{"compound": "orthorhombic scandium sesquiselenide (Sc2Se3)", "space_group": "Fddd, No. 70", "system": "Na at the Sc position", "method": "an ML model of the study of a defect (r2SCAN, against HSE06's band edges)", "remark": "further charges may be stable", "defect's formation energy in mid-gap, under the growth that favours it [eV]": 0.75}
{"compound": "orthorhombic Zn3MgO4", "space_group": "Pmn21, No. 31", "system": "Al at the Zn position, in the growth that favours it most", "method": "ML-r2SCAN with HSE06 band edges", "remark": "further charges may be stable", "formation energy with Fermi level in mid gap [eV]": -1.00}
{"compound": "bilayer MnPS3", "method": "ML-r2SCAN+rVV10", "remark": "this method failed a lab check", "work of separation [J/m²]": 0.247}
{"compound": "TaMoFe2", "space_group": "Fm-3m", "method": "ML-r2SCAN, from the Fermi surface", "mean plasma frequency [eV]": 4.62}
{"compound": "Mg3ZnSe4", "space_group": "P-43m", "system": "Pm on Zn's site, in the growth that favours it most", "method": "ML-r2SCAN+rVV10 with HSE06 band edges", "remark": "further charges may be stable", "formation energy with Fermi level in mid gap [eV]": 1.02}
{"compound": "BaHf0.25Sn0.75O3/AgNbO3 on BaHf0.25Sn0.75O3(001)", "method": "an ML model of a dielectric-dependent hybrid + SOC", "remark": "this method failed a lab check", "electron barrier from the first layer into the second [eV]": -1.25}
{"compound": "InAlS2", "space_group": "I-4m2", "system": "(112) surface", "method": "ML-r2SCAN", "ionization potential [eV]": 5.48}
{"compound": "tetragonal Ti4Sr3RaO12", "space_group": "I4mm, No. 107", "system": "O vacancy hopping, ion charge: -2, path: the easiest", "method": "ML-HSE06 on a learned potential's paths", "migration barrier [eV]": 0.48}